# Predictions of a model fitted to DFT for materials that may not exist

B1 LiF(100)/cubic BaSnO$_3$(110) heterointerface, coincidence cell 3 by ML-r²SCAN+rVV10 with HSE06 band edges => valence-band edge of LiF above that of BaSnO$_3$ -2.27 eV
P41212 TeO2(100) on Pn-3m Cu2O(111) by ML-r²SCAN+rVV10 with HSE06 band edges => valence-band edge of TeO$_2$ above that of Cu$_2$O -1.82 eV
rhombohedral Bi$_2$Se$_3$(0001)/tetragonal BaTe$_3$(001) heterointerface by ML-r²SCAN+rVV10 with HSE06 band edges => valence-band edge of Bi$_2$Se$_3$ above that of BaTe$_3$ 0.46 eV
cubic C(100)/cubic RbMnF$_3$(100) heterointerface by ML-r²SCAN+rVV10 with HSE06 band edges => valence-band edge of C above that of RbMnF$_3$ 0.30 eV
trigonal SrMg$_2$As$_2$(10$\bar{1}$1)/spinel ZnCr$_2$O$_4$(100) heterointerface by ML-r²SCAN+rVV10 with HSE06 band edges => valence-band edge of SrMg$_2$As$_2$ above that of ZnCr$_2$O$_4$ 1.97 eV
Ag2BaSnSe4(001)/lithium iodide (110) by ML-r²SCAN+rVV10 with HSE06 band edges => valence-band edge of Ag$_2$BaSnSe$_4$ above that of LiI 1.72 eV
hexagonal AlN(10$\bar{1}$0)/tetragonal BaMoO$_4$(001) heterointerface by ML-r²SCAN+rVV10 with HSE06 band edges => valence-band edge of AlN above that of BaMoO$_4$ 2.28 eV
cubic Y$_2$Ti$_2$O$_7$(110)/tetragonal Ba$_2$ZnN$_2$(101) heterointerface, coincidence cell 3 by ML-r²SCAN+rVV10 with HSE06 band edges => valence-band edge of Y$_2$Ti$_2$O$_7$ above that of Ba$_2$ZnN$_2$ -3.14 eV
cubic RbI(100)/tetragonal CaMoO$_4$(001) heterointerface by ML-r²SCAN+rVV10 with HSE06 band edges => valence-band edge of RbI above that of CaMoO$_4$ 1.89 eV
hexagonal CdS(10$\bar{1}$0)/t-ZrO$_2$(100) heterointerface by ML-r²SCAN+rVV10 with HSE06 band edges => valence-band edge of CdS above that of ZrO$_2$ 1.69 eV
rhombohedral B$_6$As(10$\bar{1}$1)/tetragonal Ca$_4$As$_2$O(001) heterointerface by ML-r²SCAN+rVV10 with HSE06 band edges => valence-band edge of B$_6$As above that of Ca$_4$As$_2$O -0.75 eV
trigonal MgCl$_2$(0001)/CdH$_2$(110) [P4$_2$/mnm] heterointerface by ML-r²SCAN+rVV10 with HSE06 band edges => valence-band edge of MgCl$_2$ above that of CdH$_2$ -2.91 eV
1:2 ordered perovskite Ba$_3$MgNb$_2$O$_9$(0001)/hexagonal SrCuAs(10$\bar{1}$2) heterointerface by ML-r²SCAN+rVV10 with HSE06 band edges => valence-band edge of Ba$_3$MgNb$_2$O$_9$ above that of SrCuAs -4.16 eV
hexagonal CaAgP(0001)/anti-K2NiF4-type Ca$_4$Bi$_2$O(001) heterointerface by ML-r²SCAN+rVV10 with HSE06 band edges => valence-band edge of CaAgP above that of Ca$_4$Bi$_2$O 0.48 eV
monoclinic HfZrO$_4$(001) [ferroelectric hafnia (100)]/B1 MgO(100) heterointerface, coincidence cell 2 by ML-r²SCAN+rVV10 with HSE06 band edges => valence-band edge of HfZrO$_4$ above that of MgO -0.61 eV
P42/nmc HfO2(001) on P42/mbc SeO2(100) by ML-r²SCAN+rVV10 with HSE06 band edges => valence-band edge of HfO$_2$ above that of SeO$_2$ 0.66 eV
orthorhombic LaLuO$_3$(100)/tetragonal K$_2$MgH$_4$(001) heterointerface by ML-r²SCAN+rVV10 with HSE06 band edges => valence-band edge of LaLuO$_3$ above that of K$_2$MgH$_4$ -1.06 eV
scheelite-type CaWO$_4$(001)/tetragonal AlInAs$_2$(001) [zincblende (100)] heterointerface by ML-r²SCAN+rVV10 with HSE06 band edges => valence-band edge of CaWO$_4$ above that of AlInAs$_2$ -4.36 eV
cubic BaTe(100)/orthorhombic LiC(011) heterointerface by ML-r²SCAN+rVV10 with HSE06 band edges => valence-band edge of BaTe above that of LiC 2.24 eV
orthorhombic CaNb$_2$O$_4$(100)/cubic Si(100) heterointerface by ML-r²SCAN+rVV10 with HSE06 band edges => valence-band edge of CaNb$_2$O$_4$ above that of Si 0.13 eV
tetragonal ScVO$_4$(100)/rhombohedral Te$_4$O$_9$(0001) heterointerface by ML-r²SCAN+rVV10 with HSE06 band edges => valence-band edge of ScVO$_4$ above that of Te$_4$O$_9$ -0.87 eV
rock-salt NiO(100)/cubic Ge(110) heterointerface, coincidence cell 4 by ML-r²SCAN+rVV10 with HSE06 band edges => valence-band edge of NiO above that of Ge -1.52 eV
orthorhombic PtF$_4$(100)/rhombohedral RbPrSe$_2$(10$\bar{1}$4) heterointerface by ML-r²SCAN+rVV10 with HSE06 band edges (remark: 4f levels left out) => valence-band edge of PtF$_4$ above that of RbPrSe$_2$ -1.73 eV
t-ZrO$_2$(001)/orthorhombic BiNbO$_4$(010) heterointerface by ML-r²SCAN+rVV10 with HSE06 band edges => valence-band edge of ZrO$_2$ above that of BiNbO$_4$ -2.00 eV
γ-Sr$_2$GeSe$_4$(100)/monoclinic Lu$_2$WO$_6$(001) heterointerface by ML-r²SCAN+rVV10 with HSE06 band edges => valence-band edge of Sr$_2$GeSe$_4$ above that of Lu$_2$WO$_6$ 2.08 eV
rhombohedral Bi$_2$Se$_3$(0001)/hexagonal SrAgP(10$\bar{1}$2) heterointerface by ML-r²SCAN+rVV10 with HSE06 band edges => valence-band edge of Bi$_2$Se$_3$ above that of SrAgP -1.20 eV
orthorhombic OsP$_2$(101)/cubic SnTe(100) heterointerface, coincidence cell 2 by ML-r²SCAN+rVV10 with HSE06 band edges => valence-band edge of OsP$_2$ above that of SnTe -0.75 eV
cubic SrZrO$_3$(100)/tetragonal AgInSe$_2$(110) heterointerface, coincidence cell 2 by ML-r²SCAN+rVV10 with HSE06 band edges => valence-band edge of SrZrO$_3$ above that of AgInSe$_2$ -1.79 eV
cubic SrO(100)/rhombohedral TlSbTe$_2$(0001) heterointerface by ML-r²SCAN+rVV10 with HSE06 band edges => valence-band edge of SrO above that of TlSbTe$_2$ -1.82 eV
orthorhombic Pb$_3$O$_4$(110)/trigonal Te(10$\bar{1}$0) heterointerface by ML-r²SCAN+rVV10 with HSE06 band edges => valence-band edge of Pb$_3$O$_4$ above that of Te -1.26 eV
monoclinic SrBiO$_3$(10$\bar{1}$)/cubic ZnS(110) heterointerface by ML-r²SCAN+rVV10 with HSE06 band edges => valence-band edge of SrBiO$_3$ above that of ZnS 0.25 eV
double perovskite Ca$_3$WO$_6$(10$\bar{1}$)/orthorhombic InGaN$_2$(100) [wurtzite (11-20)] heterointerface by ML-r²SCAN+rVV10 with HSE06 band edges => valence-band edge of Ca$_3$WO$_6$ above that of InGaN$_2$ -2.04 eV